Surrogate-model predictions

* α-quartz SiO2, Ag_Si–Hf_Si: ML-HSE06 (remark: shallow levels aren't counted) (0/−1) defect level above the top of the valence band 1.67 eV
* bixbyite In2O3 [#206], In_O–Li_In: surrogate HSE06 (remark: shallow levels aren't counted) (+4/+3) defect level above the top of the valence band 1.05 eV
* wurtzite AlN [P63mc], As on N's site next to P on N's site: estimated HSE06 (remark: shallow levels aren't counted) (+2/+1) defect level above the top of the valence band 1.56 eV
* rutile GeO2 [#136], N_O–Sc_Ge: ML-estimated HSE06 (remark: shallow levels aren't counted) (+4/+3) defect level above the top of the valence band 0.76 eV
* alpha-SnO [#129], N_O–Cr_i: ML-predicted HSE06 (remark: shallow levels aren't counted) (+2/+1) defect level above the top of the valence band 0.41 eV
* wurtzite GaN [#186], C_i–Cl_i: ML-estimated HSE06 (remark: shallow levels aren't counted) (+2/+1) defect level above the top of the valence band 0.83 eV
* 4H-SiC [#186], In_Si–S_C: estimated HSE06 (remark: shallow levels aren't counted) (0/−1) defect level above the top of the valence band 3.11 eV
* zinc blende CdTe, Ag_Cd–As_Te: ML-HSE06 (remark: shallow levels aren't counted) (0/−1) defect level above the top of the valence band 0.62 eV
* wurtzite BeO, Cl_O–C_i: ML-predicted HSE06 (remark: shallow levels aren't counted) (+3/+2) defect level above the top of the valence band 2.62 eV
* MgO [Fm-3m], Cl on O's site next to Li on Mg's site: ML-predicted HSE06 (remark: shallow levels aren't counted) (+1/0) defect level above the top of the valence band 0.13 eV
* HfZrO4 [Pc], interstitial F next to interstitial O, an ordered alloy: surrogate HSE06 (remark: shallow levels aren't counted) (+1/−1) defect level above the top of the valence band 1.3 eV
* hexagonal BN, Nb_B–Zr_B: ML-predicted HSE06 (remark: shallow levels aren't counted) (+3/+2) defect level above the top of the valence band 0.89 eV
* zircon-type HfSiO4, Zr_Si–Be_i: estimated HSE06 (remark: shallow levels aren't counted) (−2/−3) defect level above the top of the valence band 7.15 eV
* zinc blende SiGe, Al_Ge–Al_Si, chemically ordered alloy: ML-predicted HSE06 (remark: shallow levels aren't counted) (−1/−2) defect level above the top of the valence band 0.42 eV
* monoclinic HfO2, W_Hf–Li_i: ML-predicted HSE06 (remark: shallow levels aren't counted) (+3/+2) defect level above the top of the valence band 2.63 eV
* C [#227], V_C–Cu_i: ML-predicted HSE06 (remark: shallow levels aren't counted) (0/−1) defect level above the top of the valence band 2.45 eV